NaK3Cd2Sn2 (#6) was studied in ML-DFT (r2SCAN), where its electron density-of-states effective mass equals 0.8 m_0. AcAlCrO6 (Pbam) was studied in ML-DFT (r2SCAN), where its electron density-of-states effective mass equals 4 m_0. Ir10H14Ge2Cl4Hf2O4Pt (#2) was studied in ML-r²SCAN+rVV10, where its electron density-of-states effective mass equals 2.7 m_0. Within ML-DFT (r2SCAN), Cd2Ge3O8 (#12) is found to have an electron density-of-states effective mass of 0.3 m_0.